ML-r2SCAN+rVV10 with HSE06 band edges gives Vac(Na) in NaBa3TaS6 [No. 167] (optimal growth conditions for forming the defect) (remark: further charges may be stable) a formation energy with Fermi level in mid gap of 0.43 eV.

an ML model of the study of a defect (r2SCAN+rVV10, against HSE06's band edges) gives As(S) in MgHg2S3 [No. 44] (remark: further charges may be stable) a defect's formation energy in mid-gap, under the growth that favours it of 1.42 eV.